* amorphous S-As (18 at.% As, balance S): ML-r²SCAN+D3 (remark: a learned potential made the glass) energy of formation (E$_{form}$) 0.02 eV per atom
* interface between Sb(0001) and AlF$_{3}$(10$\bar{1}$0): ML-r²SCAN+rVV10 with HSE06 band edges Schottky barrier to the conduction band 2.19 eV
* BaCu$_{3}$Ga$_{2}$ (No. 65): ML-DFT (r2SCAN) average linear thermal expansion coefficient at 300 K 19.6 10⁻⁶/K
* MgNi$_{8}$ (No. 139): ML-rev-vdW-DF2 predicted energy band gap 0.00 eV
* OPd3P2 (C2/m): ML-HSE06 with spin-orbit coupling predicted energy band gap 0.00 eV
* interface between Os(0001) and TiSi-terminated Ti$_{5}$Si$_{3}$(10$\bar{1}$1): ML-r²SCAN+rVV10 (remark: this method failed a lab check) ideal work of separation (W$_{sep}$) 4.60 J/m2
* FePt/c-BN(110) Schottky junction: ML-r²SCAN with HSE06 band edges (remark: this method failed a lab check) Schottky barrier to the conduction band 3.00 eV
* (010) Yb$_{6}$Th$_{3}$Zn$_{13}$Pd$_{2}$Au$_{2}$ surface (No. 69): an ML model of the study of adsorption in HSE06 (starting from r²SCAN's structures) S adsorption energy (HSE06) -2.97 eV
* Th$_{2}$Sc$_{2}$Cu$_{5}$Pd$_{2}$ (No. 25): ML-r²SCAN+rVV10, quasi-harmonic to first order r²SCAN orientation-averaged coefficient of linear thermal expansion at 300 K 11.8 10⁻⁶/K
* Nb₂AlCdSi₂ (R3̄m): ML-DFT (r2SCAN) free-carrier plasma frequency 3.74 eV
* fcc Cu(100)/α-AlAsO$_{4}$(01$\bar{1}$2) stack: ML-r²SCAN+rVV10 (remark: this method failed a lab check) separation work 1.30 J/m2
* GaPt on an a-ZrO$_{2}$ substrate, interfacial oxygen 4.5 nm⁻²: ML-DFT (r2SCAN) (remark: a learned potential made the glass; this method failed a lab check) effective work function 4.81 eV
* Co$_{3}$Ga$_{2}$Al$_{2}$ (No. 166): ML-DFT (r2SCAN) free-carrier plasma frequency 3.22 eV
* 4H SiC(10-10) on Fm-3m LuN(100): ML-r²SCAN+rVV10 (remark: this method failed a lab check) separation work 1.93 J/m2
* Ti$_{6}$BiTe (No. 38): ML-DFT (r2SCAN) E$_{f}$ -0.28 eV per atom
* sodium trichloride (NaCl$_{3}$) (No. 62): ML-DFT (r2SCAN) E$_{f}$ -1.08 eV per atom